A fitted model's guesses (not first-principles results)

compound & symmetry & case & theory & result \\
\hline
Mo3S4 & R-3 & (10-11) surface & an ML model of the study of adsorption in HSE06+D4 (starting from r2SCAN's structures) & adsorption energy of O by HSE06+D4 0.67 eV \\
RuSi2O6 & Cmmm, orthorhombic & (010)-oriented surface & ML-BEEF-vdW, on RPBE's structures & adsorption energy of S by BEEF-vdW 1.05 eV \\
Co16GeB7 & C2/c, monoclinic & (310)-oriented surface & ML-RPBE & adsorption energy of Cl by RPBE -1.22 eV \\
Ga6AlZr3C8 & Cm, monoclinic & (010)-oriented surface & ML-r²SCAN & adsorption energy of H by r2SCAN -1.13 eV \\
CaY5S6 & C2/m & (201) surface & an ML model of the study of adsorption in HSE06+D4 (starting from r2SCAN+rVV10's structures) & adsorption energy of S by HSE06+D4 -2.05 eV \\
CaAuTi6 & Pm-3, cubic & (100)-oriented surface & ML-r²SCAN & adsorption energy of H by r2SCAN -1.13 eV \\
OsPd2 & Immm & (031) surface & ML-RPBE & adsorption energy of H by RPBE -0.41 eV \\
HfN & Cmcm & (010) surface & ML-RPBE & adsorption energy of O by RPBE -2.11 eV \\
TaZnGaAl & Pmmm & (011) surface & ML-RPBE & adsorption energy of O by RPBE -1.07 eV \\
Ni2LiSe3 & Fdd2, orthorhombic & (110)-oriented surface & an ML model of the study of adsorption in HSE06 (starting from r2SCAN+rVV10's structures) & adsorption energy of O by HSE06 1.86 eV \\
Pr2Ag6Te6MoS2 & R-3, rhombohedral & (02-21)-oriented surface & an ML model of the study of adsorption in HSE06+D4 (starting from r2SCAN's structures) & adsorption energy of H by HSE06+D4 -0.07 eV \\
Fe6Li3Ge4 & Immm, orthorhombic & (012)-oriented surface & an ML model of the study of adsorption in HSE06+D4 (starting from r2SCAN's structures) & adsorption energy of CO by HSE06+D4 -2.00 eV \\